Every entry in this file is a machine-learned estimate of what the listed functional would return, not a calculated or measured result. Some random noise has been added.

Applied to the Rh(001)/HfO₂(1̄11) (baddeleyite structure) interface after the addition of 6.9 atoms/nm² of silicon (remark: not checked against measurements), ML-predicted DFT-r2SCAN gives the work of separation as about 0.9 J/m2.
For reference, the ML-predicted DFT-HSE06 capture energy (drop in energy on adding one neutral interstitial to the neutral cluster) for the vacancy-dopant cluster Bi3V in diamond-cubic Ge after capturing the boron interstitial is 2.61 eV.
Estimated binding energy (neutral pair from neutral constituents, > 0 is attractive) for the Br_{O}–Coᵢ center in rutile TiO₂ (P4₂/mnm) (ML-predicted DFT-HSE06): -0.69 eV.
For a complex of Br replacing N and Si replacing N (Br(N)–Si(N)) in aluminum nitride, the ML-predicted DFT-HSE06 binding energy (positive if they attract) (between neutral defects) is 3.7 eV.
With ML-predicted DFT-r2SCAN, the relaxed work of separation for the interface between Mg(0001) and LiF(110) (rock salt type) containing an amount of nitrogen equivalent to 1/3 ML (remark: not checked against measurements) is about 1.0 J/m2.
For chromium at an interstitial site at the interface of Si(111) with an overlayer of Y₃Ge₅ (remark: an idealized interface), ML-predicted DFT-r2SCAN gives the segregation energy (best interface site versus semiconductor bulk, negative values favour pile-up) as about -0.7 eV.
Q: What is the ML-predicted DFT-r2SCAN impurity-modified work of separation for a layer of Cd(0001) on a substrate of Al-terminated AlB₂(0001) (aluminium diboride type) with fluorine at a dose of 3.7e14 cm^-2 sandwiched between them (remark: not checked against measurements)? A: 0.44 J/m2.
[ML-predicted DFT-r2SCAN] The interface segregation energy (referenced to the dopant inside the semiconductor, negative if the best interface site attracts it) for sulfur substituting for Si at the junction of BaGe and Si(001) (remark: an idealized interface) is -2.63 eV.
